Output of a DFT surrogate for known or invented materials.

[ML-r2SCAN+rVV10] non-crystalline Si0.78Zr0.22O1.742N0.172 (remark: a learned potential made the glass): Young's modulus = 80 GPa
[ML-r2SCAN+rVV10] non-crystalline Si0.61Mg0.39O0.805N0.537 (remark: a learned potential made the glass): Young's modulus = 143 GPa
[ML-r2SCAN+rVV10] non-crystalline (ZnO)0.432(SnO2)0.432(Ga2O3)0.136 (remark: a learned potential made the glass): Young's modulus = 116 GPa
[ML-r2SCAN+rVV10] amorphous Ge38Ta9Te45S8 (remark: a learned potential made the glass): Young's modulus = 30.2 GPa
[ML-r2SCAN+rVV10] amorphous B50Mo41Ge9 oxynitride with 6% N (remark: a learned potential made the glass): Young's modulus = 43.3 GPa
[ML-r2SCAN+rVV10] non-crystalline Na10Ge40Te31Se19 (remark: a learned potential made the glass): Young's modulus = 26.9 GPa
[ML-r2SCAN+rVV10] amorphous Hf58Mg42 oxynitride with 47% N (remark: a learned potential made the glass): Young's modulus = 147 GPa
[ML-r2SCAN+rVV10] non-crystalline (TiO2)0.83(HfO2)0.17 (remark: a learned potential made the glass): Young's modulus = 129 GPa
[ML-r2SCAN+rVV10] amorphous Nb14Pb86 (remark: a learned potential made the glass): Young's modulus = 32.5 GPa
[ML-r2SCAN+rVV10] non-crystalline La0.5Y0.48B0.02O0.719N0.521 (remark: a learned potential made the glass): Young's modulus = 78 GPa
[ML-r2SCAN+rVV10] amorphous Se96Sr4 oxynitride with 48% N (remark: a learned potential made the glass): Young's modulus = 31.5 GPa
[ML-r2SCAN+rVV10] amorphous Ti0.62Nb0.38O2.19 (remark: a learned potential made the glass): Young's modulus = 99 GPa
[ML-r2SCAN+rVV10] non-crystalline (SiO2)0.817(B2O3)0.095(Li2O)0.089 (remark: a learned potential made the glass): Young's modulus = 58 GPa
[ML-DFT-r2SCAN] non-crystalline Co48Ni8B44 (remark: a learned potential made the glass; the modulus is about 15% above a fully relaxed glass's): Young's modulus = 218 GPa
[ML-r2SCAN+rVV10] non-crystalline (Al2O3)0.481(GeO2)0.519 (remark: a learned potential made the glass): Young's modulus = 127 GPa
[ML-r2SCAN+rVV10] non-crystalline (Al2O3)0.463(La2O3)0.19(SrO)0.347 (remark: a learned potential made the glass): Young's modulus = 87 GPa